Machine-learning estimates, not calculations

Compound  Theory  Remark  Work of separation W_sep [J/m^2]
cubic Bi12GeO20(100) on a tetragonal ZrO2(001) substrate  surrogate r2SCAN+rVV10  -  1.36
cubic VIr3(100) on a monoclinic TaAs2(20-1) substrate  surrogate r2SCAN+rVV10  -  3.92
I4/mmm In(001) on R-3 TiNb3O6(10-11)  surrogate r2SCAN+rVV10  this method failed a lab check: work of separation  0.65
P-3m1 TiSe2(0001) on P42/mnm RuO2(101)  surrogate r2SCAN+rVV10  -  0.37
cubic YAg(100) on a cubic Al(111) substrate  surrogate r2SCAN+rVV10  -  2.47
cubic ScAl3(100) on a cubic SrO(100) substrate  surrogate r2SCAN+rVV10  this method failed a lab check: work of separation  0.89
P6/mmm NbB2(11-20) on I4/mcm CsN3(100)  surrogate r2SCAN+rVV10  this method failed a lab check: work of separation  0.84
Pd(001)/RhSi(110) stack  surrogate r2SCAN+rVV10  this method has passed no lab check, and failed one on pairs that react  3.84